Predictions of a model fitted to DFT for known or invented materials (not simulated directly):

ML-r²SCAN predicts that YIn3 deposited on GaP (100) has an interface energy E_int of 0.29 J/m².
ML-HSE06 with spin–orbit coupling predicts that ZnTe/AlP on Al0.3125Ga0.6875P(001) (remark: this method failed a lab check) has an Ev(ZnTe) - Ev(AlP) of 1.54 eV.
ML-r²SCAN predicts that a neutral O vacancy (V_{O}) in Hf2O(AsO4)2 in C2/m (O-rich conditions) has a formation energy of 2.34 eV.
ML-r²SCAN+rVV10 predicts that amorphous W-Sr-Hf-O (cation ratio W:Sr:Hf = 53:43:4) (remark: a learned potential made the glass) has an elastic modulus of 42.4 GPa.
ML-PBE0 gives PbSrDy4O8 in Pmc21 (remark: without LO-TO splitting) a maximum zone-center phonon frequency (no LO-TO splitting) of 634 cm⁻¹.
ML-r²SCAN gives the (001) surface of ZrPd4PtPb2 in I4/mmm a work function of 4.01 eV.
ML-r²SCAN+rVV10 with HSE06 band edges gives Pnma Ca2Si(100) on P42/mnm SnO2(110), fit 3 an Ev(Ca2Si) - Ev(SnO2) of 3.52 eV.
ML-r²SCAN+rVV10 gives a bilayer of LuTe3 (remark: this method failed a lab check) a W_sep of 0.391 J/m².
ML-r²SCAN gives a (210)-oriented surface of Sr2Ca4Ta3O12 in Pnma a γ_surf of 1.05 J/m².
ML-HSE06 with spin–orbit coupling predicts that the In0.75Al0.25As0.9375Sb0.0625/AlGaSb (25% Al) interface (substrate: InP(110)) (remark: this method failed a lab check) has an Ec(Al0.25Ga0.75Sb) - Ec(In0.75Al0.25As0.9375Sb0.0625) of 0.56 eV.
ML-HSE06 with spin-orbit coupling where it matters, averaged at 300 K, over all directions predicts that Be2CdSnTe2O2 in C2 (carriers: holes) has a ⟨mh*⟩ (HSE06) of 0.34 m₀.
ML-HSE06 with spin–orbit coupling gives the AlGaN (25% Al)/InAlN (6.25% In) interface (substrate: Mg0.3125Zn0.6875O(0001)) (remark: this method failed a lab check) an Ec(In0.0625Al0.9375N) - Ec(Al0.25Ga0.75N) of 0.70 eV.
ML-HSE gives Sb incorporated on the Se sublattice (Sb_{Se}) in Fr2ZnSe2 in Ibam (remark: further charges may be stable) a charge-state transition level (+/0) referenced to the VBM of 0.55 eV.
ML-r²SCAN gives a (001)-oriented surface of BaPtO3 in Cmcm a γ_surf of 1.11 J/m².
ML-r²SCAN+D3 predicts that amorphous Si33Ga9Te58 (remark: a learned potential made the glass) has a formation energy per atom (ΔEf) of -0.05 eV atom⁻¹.
ML-r²SCAN+rVV10 with HSE06 band edges predicts that the CoSi2 (111)/monolayer h-BN junction (remark: this method failed a lab check) has an electron barrier height of 3.82 eV.